Output of a DFT surrogate for materials that may not exist (not simulated directly):

The (201) surface of HgCr5Se8 (C2/m) was studied in ML-r2SCAN, where its tensile surface stress averaged over directions equals 0.42 N/m.

Al4Cd10O3 (I4/mmm, tetragonal) was studied in ML-r2SCAN+rVV10, where its hydrostatic bulk modulus equals 73 GPa.

FeIr12Ag3 (P4/mmm) was studied in ML-r2SCAN, where its least unscreened plasma energy over polarisations equals 3.17 eV.

YSi2Al (Immm, orthorhombic) was studied in ML-r2SCAN, where its states at the Fermi level equals 0.259 per eV per atom.